formula  symmetry  case  method  remark  result
Rb2NaYCl6  Fm-3m  -  ML-r²SCAN and r²SCAN+rVV10  -  static εr 8.7
C9H18CoN3OS2(1-20) surface  P-1  -  ML-r²SCAN  -  surface energy per unit area 0.06 J m⁻²
amorphous SiO2/HfO2 stack with an oxide layer whose cations are 75% lanthanum and 25% zirconium  -  -  ML-r²SCAN  a learned potential made the glass; this method failed a lab check; the HfO2 is largely crystalline  Vth shift -0.522 V
GaN(0001) with a Ti3Cu4 overlayer  -  -  ML-r²SCAN with HSE06 band edges  this method failed a lab check  n-SBH 0.66 eV
Co2RuSi2  P4/mbm  -  ML-r²SCAN  -  ΔHf -0.35 eV atom⁻¹
CaCrO4  Cmcm  O_i  ML-r²SCAN with HSE06 band edges  further charges may be stable  (0/-1) charge transition level above the VBM 3.08 eV
amorphous Sb51Se20Te29  -  -  ML-r²SCAN+rVV10  a learned potential made the glass  density ρ 5.76 g/cm3
Nb3Au4  Cmcm  -  ML-r²SCAN  -  plasma energy ħω_p 3.87 eV
LiSiB  P63mc  Vac_Li migration, path: the easiest  ML-r²SCAN on a learned potential's paths  -  activation energy for migration 0.71 eV
Ag3TaO4  P-43m  Ta_Ag, in the growth that favours it most  ML-r²SCAN+rVV10 with HSE06 band edges  further charges may be stable  formation energy with the Fermi level at midgap 4.33 eV
Tc3Fe2Si3(11-20) surface  P63/mcm  -  ML-r²SCAN  -  electron work function 4.81 eV
Cr3Pd13Ag8(11-20) surface  P3m1  -  ML-r²SCAN  -  surface energy per unit area 1.41 J m⁻²